Task: estimate the ML-r²SCAN result for SrLa5Mg6 (space group Immm).
Answer: elastic constant (C11) 52 GPa

Task: estimate the ML-r²SCAN result for Mg3Pt2Sn9 (space group Immm).
Answer: elastic constant (C11) 91 GPa

Q: What does ML-r²SCAN give for K4Zn4N (space group I4/mmm)?
A: The elastic constant (C11) is 33 GPa.

Task: estimate the ML-r²SCAN result for LiPu2AgS4 (space group P-1).
Answer: elastic constant (C11) 94 GPa

Q: What does ML-r²SCAN+rVV10 give for Ba2SrSnS (space group P4/mmm)?
A: The elastic constant (C11) is 76 GPa.

Task: estimate the ML-r²SCAN result for Ba3Be2Ga6Cu (space group P-62m).
Answer: elastic constant (C11) 84 GPa

Q: What does ML-r²SCAN give for Ba4OCl6 (barium oxychloride) (space group P42/nmc)?
A: The elastic constant (C11) is 52 GPa.

Task: estimate the ML-r²SCAN result for As3O3S (space group R-3).
Answer: elastic constant (C11) 35 GPa

Task: estimate the ML-r²SCAN result for Ca4IrO6 (space group P-1).
Answer: elastic constant (C11) 186 GPa

Q: What does ML-r²SCAN give for YMg (space group Pm-3m)?
A: The elastic constant (C11) is 56 GPa.

Q: What does ML-r²SCAN give for BaPt3AuIn (space group P-6m2)?
A: The elastic constant (C11) is 180 GPa.

Task: estimate the ML-r²SCAN result for SrSc4Ti10Nb2Ni3 (space group P-3m1).
Answer: elastic constant (C11) 146 GPa